Estimated by a model fitted to DFT

4H-SiC (P6_3mc), Cl–Cl defect pair (Cl_C–Cl_C) by ML-predicted HSE06 hybrid DFT -> binding energy (neutral defects, energy released on pairing) 1.17 eV
monoclinic HfO2 (P21/c), Ca on Hf's site next to Fe on Hf's site by estimated HSE06 hybrid DFT -> binding energy ((Ca_Hf-Fe_Hf)^{+} from Ca_Hf^{0} + Fe_Hf^{+}, energy released on pairing) 0.49 eV
diamond cubic Si (Fd-3m), Al on Si's site next to Ga on Si's site by surrogate HSE06 hybrid DFT -> binding energy (EF = Ev + Eg/2, energy released on pairing) -0.38 eV